| Crystal | Method | Remark | Conduction band offset of In0.3125Al0.6875P with respect to In0.5Ga0.5As [eV] |
|---|---|---|---|
| InGaAs (50% In)/InAlP (31.25% In) on a (110) InP substrate | ML-HSE06 + SOC | this method failed a lab check | 0.50 |